Machine-learning estimates, not calculations

{"formula": "orthorhombic Ta5B6 (010)/tetragonal SrHBr (001) interface", "xc": "ML-estimated r2SCAN+rVV10", "remark": "this method failed a lab check: work of separation", "interface separation energy [J/m^2]": 0.4}
{"formula": "Fd-3m LaRu2(111) on Fm-3m RbBr(110)", "xc": "ML-estimated r2SCAN+rVV10", "remark": "this method failed a lab check: work of separation", "interface separation energy [J/m^2]": 0.6}